Estimated by a model fitted to DFT

Calculations on the Se_P substitutional defect paired with a single Be atom replacing Ga at nearest-neighbour distance in zinc-blende GaP with ML-estimated HSE06 yield a binding energy, neutral complex from neutral partners of 2.85 eV.